Machine-learning estimates, not calculations

## β-Si₃N₄, vacancy–manganese complex (V_Si–Mn_Si)
ML-estimated DFT-HSE06 results
binding energy (positive if they attract) (Mn_Si(0) + v_Si(-1) → Mn_Si–v_Si(-1)): 1.81 eV

## diamond-cubic Ge, sodium–platinum complex (Naᵢ–Pt_Ge)
ML-estimated DFT-HSE06 results
binding energy (positive if they attract) (Pt_Ge(0) + Na_i(+1) → Pt_Ge–Na_i(+1)): 0.24 eV

## InP (space group F-43m), S migration by the interstitial mechanism, zinc-blende, charge -2
ML-estimated DFT-HSE06 results
migration barrier: 1.15 eV

## In2O3 (space group Ia-3), N migration by the interstitial mechanism, bixbyite, charge +5
estimated DFT-r2SCAN results
migration barrier: 1.55 eV

## cubic GaAs, lithium–vacancy complex (Liᵢ–V_As)
ML-DFT-HSE06 results
binding energy (positive if they attract) (Fermi level at mid-gap): 0.56 eV

## 2H-AlN, chromium–vacancy complex (Crᵢ–V_Al)
estimated DFT-HSE06 results
remark: shallow levels aren't counted
transition level above valence band (0/-1): 2.81 eV

## InGaZnO4 (space group P2/m), Te on O's site next to a vacancy of Ga, an ordered alloy
ML-predicted DFT-HSE06 results
remark: shallow levels aren't counted
transition level above valence band (+4/+3): 0.31 eV

## beta-Ga2O3 (space group C2/m), B on Ga's site next to Te on O's site
ML-predicted DFT-HSE06 results
binding energy (positive if they attract) (between neutral defects): 1.05 eV

## diamond cubic Si (space group Fd-3m), S on Si's site next to interstitial Mn
ML-DFT-HSE06 results
remark: shallow levels aren't counted
transition level above valence band (+1/0): 1.03 eV

## monoclinic HfO₂ (space group P2₁/c), copper–lithium complex (Cuᵢ–Li_Hf)
ML-estimated DFT-HSE06 results
binding energy (positive if they attract) (Fermi level at the host's own trapped hole's level): 0.36 eV

## tetragonal rutile SnO₂, silicon–arsenic complex (Si_O–As_O)
surrogate DFT-HSE06 results
binding energy (positive if they attract) (As_O(-1) + Si_O(+2) → As_O–Si_O(+1)): 2.76 eV

## B1 MgO, scandium–phosphorus complex (Sc_Mg–P_Mg)
surrogate DFT-HSE06 results
binding energy (positive if they attract) (P_Mg(-2) + Sc_Mg(0) + e⁻ → P_Mg–Sc_Mg(-3)): 1.91 eV